Properties predicted by machine learning for materials that may not exist.

At the ML-r²SCAN+rVV10 level, a film of Ru(0001) on W₂C(111) (remark: this method failed a lab check) shows an interfacial cleavage energy of 4.37 J m⁻².

At the ML-r²SCAN+rVV10 with HSE06 band edges level, I41/amd ScVO4(100) on P21/m HfS3(001) shows a band offset VBM(film) − VBM(substrate) of -2.06 eV.

At the ML-r²SCAN+U+rVV10 level, VCrInH₆ in P312 shows a CBM effective mass of 1.19 m0.

At the ML-r²SCAN+U level, YbNa₃F₇ in Cm shows an E_form of -3.16 eV/atom.

At the ML-r²SCAN+rVV10 with HSE06 band edges level, the N_Te defect in PbTe in Fm-3m (in the growth regime where the defect forms most readily) (remark: further charges may be stable) shows a formation energy ΔE_f with the Fermi level at the center of the bandgap of 3.12 eV.

According to ML-r²SCAN+rVV10, ZrY₃Na₃S₈ in R-3m has an effective mass of a hole (m*_h) of 1.05 m0.

At the ML-r²SCAN+rVV10 with HSE06 band edges level, 1L α-In₂Se₃ (octahedral In down) on a NbN(100) electrode (remark: this method failed a lab check) shows an n-SBH of -0.41 eV.

At the ML model of a learned potential level, a-Al-Ta-O-N (cation ratio Al:Ta = 72:28, N/(N+O) = 0.27) shows a density (d) of 4.92 g cm⁻³.